Machine-learning estimates, not calculations

Compound & Symmetry & Case & Functional & Eb (Ba_Ga⁺ + Li_Ga⁻ → (Ba_Ga-Li_Ga)⁰, energy released on pairing) [eV] \\
\hline
wurtzite GaN & P63mc & Ba on Ga's site next to Li on Ga's site & ML-predicted DFT-HSE06 & 2.05 \\